Values estimated by a neural network (not simulated directly):

Calculations on BiMoO$_4$Cl (C2/m) with ML-r²SCAN+U and HSE06 yield an electronic permittivity of 3.89.
With ML-r2SCAN, we obtain for the calcium scandium tantalum oxide Ca$_2$ScTaO$_6$ (P2$_1$/m) an electronic permittivity of 4.38.